Estimated by a model fitted to DFT

orthorhombic W2C (010) on a tetragonal Ti3Ge (110) substrate by ML-r²SCAN+rVV10 => work of interfacial separation 5.7 J m-2
hexagonal Dy (0001) on a hexagonal WSe2 (0001) substrate by ML-r²SCAN+rVV10 (remark: this method failed a lab check: work of separation) => work of interfacial separation 1.23 J m-2
P-3m1 PtS2(0001) on R-3m NaRhO2(10-14) by ML-r²SCAN+rVV10 => work of interfacial separation 0.93 J m-2
cubic BaMoO3 (111) on a hexagonal Hf (10-11) substrate by ML-r²SCAN+rVV10 => work of interfacial separation 2.94 J m-2
Imma BaAg2(112) on P4/mbm Ta3B2(110) by ML-r²SCAN+rVV10 => work of interfacial separation 2.26 J m-2
P6222 NbGe2(0001) on P63/mmc MgMoN2(0001) by ML-r²SCAN+rVV10 (remark: this method failed a lab check: work of separation) => work of interfacial separation 1.95 J m-2
cubic V3Ge (100) on a rhombohedral InSe (0001) substrate by ML-r²SCAN+rVV10 (remark: this method failed a lab check: work of separation) => work of interfacial separation 1.81 J m-2
cubic AuZn (110) on a zinc-blende ZnTe (110) substrate by ML-r²SCAN+rVV10 (remark: this method failed a lab check: work of separation) => work of interfacial separation 0.78 J m-2
tetragonal BaTiO3 (100) on an orthorhombic Au2O3 (110) substrate by ML-r²SCAN+rVV10 => work of interfacial separation 2.12 J m-2
rock-salt NdTe (100) on a tetragonal Ni3P (100) substrate by ML-r²SCAN+rVV10 => work of interfacial separation 2.25 J m-2
pyrochlore Bi2Ir2O7 (100) on a tetragonal NbP (001) substrate by ML-r²SCAN+rVV10 => work of interfacial separation 3.8 J m-2
P6/mmm NbB2(10-11) on P63/mmc MoTe2(0001) by ML-r²SCAN+rVV10 (remark: this method failed a lab check: work of separation) => work of interfacial separation 0.57 J m-2
C49 ZrSi2 (001) on a rock-salt NaI (100) substrate by ML-r²SCAN+rVV10 (remark: this method failed a lab check: work of separation) => work of interfacial separation 0.37 J m-2
trigonal BaZnO2 (10-12) on a cubic GaAs (110) substrate by ML-r²SCAN+rVV10 => work of interfacial separation 1.57 J m-2
Fm-3m Au(111) on Cmc21 MoP2(010) by ML-r²SCAN+rVV10 => work of interfacial separation 1.58 J m-2
Ni (111) bonded to molybdenum disilicide-structured WSi2 (001) by ML-r²SCAN+rVV10 (remark: this method has passed no lab check, and failed one on pairs that react) => work of separation (WoS) 4.62 J m-2
orthorhombic NiSi (111) on an orthorhombic PbBr2 (001) substrate by ML-r²SCAN+rVV10 (remark: this method failed a lab check: work of separation) => work of interfacial separation 0.92 J m-2
tetragonal Nb4N5 (001) on a tetragonal ZrSiS (001) substrate by ML-r²SCAN+rVV10 => work of interfacial separation 1.24 J m-2
tetragonal FePd (101) on a trigonal BaMg2P2 (10-11) substrate by ML-r²SCAN+rVV10 (remark: this method failed a lab check: work of separation) => work of interfacial separation 1.32 J m-2
cubic V3Si (111) on a hexagonal ZnO (0001)B substrate by ML-r²SCAN+rVV10 (remark: this method failed a lab check: work of separation) => work of interfacial separation 4.09 J m-2
I4/mmm Pt2Si(101) on P-3m1 ZrSe2(0001) by ML-r²SCAN+rVV10 (remark: this method failed a lab check: work of separation) => work of interfacial separation 0.73 J m-2
L12 ScRh3 (111) on an orthorhombic Cu2GeTe3 (121) substrate by ML-r²SCAN+rVV10 => work of interfacial separation 2.68 J m-2
L12 Ni3Si (100) on a monoclinic ScTaO4 (010) substrate by ML-r²SCAN+rVV10 (remark: this method failed a lab check: work of separation) => work of interfacial separation 1.63 J m-2
hexagonal LaCu2 (10-10) on a cubic TmAu (100) substrate by ML-r²SCAN+rVV10 => work of interfacial separation 2.84 J m-2